{"compound": "non-crystalline Fe-N-Al (32 at.% N and 20 at.% Al, balance Fe)", "method": "ML-r2SCAN meta-GGA", "remark": "a learned potential made the glass", "per-atom formation energy [eV per atom]": -0.20}
{"compound": "non-crystalline In-Si-O (cation ratio In:Si = 64:36)", "method": "ML-r2SCAN+rVV10", "remark": "a learned potential made the glass", "per-atom formation energy [eV per atom]": -2.24}
{"compound": "a-Co-Fe-P (30 at.% Fe and 14 at.% P, balance Co)", "method": "ML-r2SCAN meta-GGA", "remark": "a learned potential made the glass", "per-atom formation energy [eV per atom]": -0.07}
{"compound": "amorphous Ag72W16Al12 oxide", "method": "ML-r2SCAN+rVV10", "remark": "a learned potential made the glass", "per-atom formation energy [eV per atom]": -1.41}